At the ML-r2SCAN+rVV10 level, orthorhombic ordered FrCs1.2Rb0.8PaSe4 in Fmm2 shows a vibrational Helmholtz free energy at 600 K of -265 meV/atom. According to ML-DFT-r2SCAN, tetragonal trizirconium tetranitride in I4/m has a vibrational Helmholtz free energy at 600 K of -36 meV/atom. According to ML-r2SCAN+rVV10, Au2TlPaSe4 in P2/m has a vibrational Helmholtz free energy at 600 K of -251 meV/atom. At the ML-r2SCAN+rVV10 level, rhombohedral In2MgSe2S2 in R-3m shows a vibrational Helmholtz free energy at 600 K of -160 meV/atom. According to ML-DFT-r2SCAN, rhombohedral Th2Ho3P3Se17 in R3 has a vibrational Helmholtz free energy at 600 K of -190 meV/atom. At the ML-DFT-r2SCAN level, rhombohedral Nb3C in R-3c shows a vibrational Helmholtz free energy at 600 K of -92 meV/atom. At the ML-DFT-r2SCAN level, hexagonal Pb4Se7SO20 in P-6m2 shows a vibrational Helmholtz free energy at 600 K of -86 meV/atom. At the ML-r2SCAN+rVV10 level, orthorhombic SrMgCa2Sb in Cmc2_1 shows a vibrational Helmholtz free energy at 600 K of -201 meV/atom.